# Values estimated by a neural network for real and hypothetical materials

V2CoGa (Immm, No. 71) | ML-DFT-r2SCAN | shear modulus 83 GPa
Cs2Mg3In3Si2Se12 (P21, No. 4) | ML-r2SCAN+rVV10 | shear modulus 10.1 GPa